Estimates, from a fitted model

# ML-estimated band gap [electron-volts]; ML-estimated microhardness [GPa]; ML-estimated formation enthalpy [eV/atom]
EuDyV2O8 = 3.14 7.2 -3.12
K2CoGe3Se8 = 1.84 1.74 -0.64
Cd0.94Zn0.06Se = 1.76 0.90 -0.73
K4Ga2SeI14 = 1.64 0.70 -0.91
Ba2La2ZnSe2O12 = 4.30 4.19 -2.45
orthorhombic Li3InP2 [Ibam] = 1.84 4.69 -0.70
Mg2VP3 = 0.82 5.3 -0.67
Nd4Gd6Mg9Ni2O26 = 4.42 8.6 -3.29
Ba2SrSO6 = 5.26 4.30 -2.79
InCu(SbS3)2 = 1.27 1.76 -0.39
Al0.47Hg0.55Sb0.45Te0.53 = 1.00 1.70 -0.27
Gd2Eu0.02Sn0.98S5 = 1.55 3.44 -1.66
BaLa1.5Pr0.5ZnO5 = 4.57 6.7 -3.16
La4ClI3O4 = 4.96 2.59 -3.19
dysprosium indate (DyInO3) = 3.65 8.7 -2.92
Ta4O9Br8 = 2.26 2.89 -1.89
ZrAl2O5 = 5.94 13.4 -3.57
cubic RbLi2P [Fm-3m] = 1.78 1.89 -0.62
RbPbCl0.76Br2.24 = 2.64 0.366 -1.45
BiPS = 0.85 1.41 -0.25
CuInS0.73Se1.27 = 1.10 2.39 -0.55
CdAgPS4 = 2.71 2.12 -0.47
C0.75Te0.25F4 = 6.64 1.18 -1.88
potassium germanium bromide (KGeBr3) = 2.93 0.59 -1.21
Na2KSb0.9As0.1 = 1.06 1.07 -0.55
Ga2S0.51Te2.49 = 1.34 2.63 -0.60
Cs2AgSb0.1Bi0.9Cl6 = 2.72 0.85 -1.51
Rb5InSe4 = 2.63 0.69 -1.25
Cu7Ge0.6C0.4Se5I = 1.45 2.06 -0.19
SrCsSb = 1.52 1.18 -0.92
LaRbS3Zn = 3.43 1.95 -1.78
Cd3Sb2S8 = 2.07 1.63 -0.45